# Learned estimates of DFT results for materials that may not exist (not simulated directly)

When Mg2CaSi4La2O14(101) surface (I-42m) is calculated with ML-r2SCAN meta-GGA, the ionisation energy is 5.48 eV.